Estimated by a model fitted to DFT

β-silicon carbide, P–Ge defect pair (P(Si)–Ge(Si)) by ML-HSE06 -> binding energy (positive if they attract) (between neutral defects) -0.01 eV
zinc-blende gallium arsenide, W–S defect pair (W(Ga)–S(As)) by ML-predicted HSE06 -> binding energy (positive if they attract) (Fermi level at the valence band's top) -0.68 eV
α-quartz silica, vacancy–Sc defect pair (V(O)–Sc(Si)) by estimated HSE06 -> binding energy (positive if they attract) (Sc_Si(-1) + v_O(+2) → Sc_Si–v_O(+1)) 3.88 eV
hexagonal lanthana [P-3m1, No. 164], Sb–Fe defect pair (Sb(La)–Fe(La)) by ML-predicted HSE06 -> binding energy (positive if they attract) (Fe_La(+2) + Sb_La(+2) → Fe_La–Sb_La(+4)) -0.06 eV
wurtzite aluminum nitride [P6_3mc, No. 186], Zn–Re defect pair (Zn(Al)–Re(Al)) by ML-predicted HSE06 -> binding energy (positive if they attract) (Re_Al(+1) + Zn_Al(-1) → Re_Al–Zn_Al(0)) 0.67 eV
gallium antimonide-I, Ni–Ni defect pair (Ni(Ga)–Ni(Ga)) by ML-HSE06 -> binding energy (positive if they attract) (Fermi level at the conduction band's bottom) -0.2 eV
corundum (aluminum oxide), vacancy–Te defect pair (V(O)–Te(O)) by surrogate HSE06 -> binding energy (positive if they attract) (Te_O(0) + v_O(-1) → Te_O–v_O(-1)) 1.68 eV
C [Fd-3m], interstitial Cr next to interstitial Li by ML-predicted HSE06 -> binding energy (positive if they attract) (Cr_i(0) + Li_i(+1) → Cr_i–Li_i(+1)) 2.09 eV
molybdenite (molybdenum disulphide) [P6_3/mmc, No. 194], F–C defect pair (F(S)–C(Mo)) by ML-predicted HSE06 -> binding energy (positive if they attract) (C_Mo(-1) + F_S(+1) → C_Mo–F_S(0)) 1.46 eV
zinc-blende indium phosphide, H–Cu defect pair (H(i)–Cu(i)) by ML-estimated HSE06 -> binding energy (positive if they attract) (Cu_i(+1) + H_i(-1) → Cu_i–H_i(0)) 0.88 eV
diamond cubic Si [Fd-3m], Nb on Si's site next to interstitial C by estimated HSE06 -> binding energy (positive if they attract) (Nb_Si(0) + C_i(-1) → Nb_Si–C_i(-1)) 1.43 eV
hexagonal boron nitride, B–As defect pair (B(N)–As(N)) by estimated HSE06 -> binding energy (positive if they attract) (As_N(+1) + B_N(0) → As_N–B_N(+1)) 1.77 eV